ML estimates for materials that may not exist (not simulated directly):

Task: estimate the ML-HSE06 + SOC result for the In0.875Ga0.125As/Zn0.75Cd0.25Se heterojunction, (001) orientation, at the in-plane lattice constant of InP (remark: this method failed a lab check).
Answer: band offset VBM(In0.875Ga0.125As) − VBM(Zn0.75Cd0.25Se) 0.87 eV

Q: What does ML-r2SCAN+rVV10 with HSE06 band edges give for Pd2B(110) deposited on PbSe(110) (remark: this method failed a lab check)?
A: The barrier height ΦBn is -0.09 eV.

Task: estimate the ML-r2SCAN+rVV10 result for CaHg2Sb2 [I41/amd].
Answer: effective mass (holes) 0.35 m₀

Q: What does ML-HSE06 + SOC give for the In0.5625Ga0.4375As/AlAs0.625Sb0.375 heterojunction, (001) orientation, at the in-plane lattice constant of InAs0.4375P0.5625 (remark: this method failed a lab check)?
A: The band offset CBM(AlAs0.625Sb0.375) − CBM(In0.5625Ga0.4375As) is 0.87 eV.

Task: estimate the ML model of the study of a defect (r2SCAN, against HSE06's band edges) result for Al_Mg in B3 magnesia (remark: further charges may be stable).
Answer: E_f(defect) at EF = (EV + EC)/2 for the most favorable chemical potentials -1.48 eV

Q: What does ML-r2SCAN+rVV10 with HSE06 band edges give for ZnO(10-10) covered by PbSe(111)?
A: The band offset VBM(PbSe) − VBM(ZnO) is 2.26 eV.

Task: estimate the ML-r2SCAN+rVV10 with HSE06 band edges result for I-42d CuBS2(110) on R-3m RbLaO2(0001).
Answer: band offset VBM(CuBS2) − VBM(RbLaO2) -1.38 eV

Q: What does ML-optB86b-vdW give for HfLi2S3 [R-3m, #166]?
A: The enthalpy of formation is -1.61 eV atom⁻¹.

Task: estimate the ML-r2SCAN result for the Al4FeBa(102) surface [Pmma, #51].
Answer: surface energy γ 0.97 J/m²

Q: What does ML-r2SCAN give for MoTa2Si [P42/mmc, #131]?
A: The shear modulus is 129 GPa.

Q: What does ML-r2SCAN give for Ca3HfSnPbSe7 [P1]?
A: The ε∞ (r2SCAN) is 8.8.

Q: What does ML-r2SCAN, quasi-harmonic to first order give for Hg2Cs2F7 [P-1, #2]?
A: The direction-averaged linear expansion coefficient αL(300 K) computed with the r2SCAN functional is 26.4 ×10⁻⁶ K⁻¹.

Q: What does ML-r2SCAN+U give for FeZnO2F [C2/m, #12]?
A: The effective mass (holes) is 3.5 m₀.

Task: estimate the ML-r2SCAN+rVV10 with HSE06 band edges result for interstitial Co in Ba4Bi2O [I4mm] (in the growth that favours it most) (remark: further charges may be stable).
Answer: E_form (EF at midgap) 1.67 eV

Task: estimate the ML-r2SCAN result for Ti5P4Si [P4/mmm, #123].
Answer: enthalpy of formation -1.07 eV atom⁻¹

Task: estimate the ML-r2SCAN result for PdMoLuBrO6 [P2, #3].
Answer: r2SCAN-BTE orientationally averaged lattice thermal conductivity at 300 K in the isotopically pure limit 3.16 W/(m·K)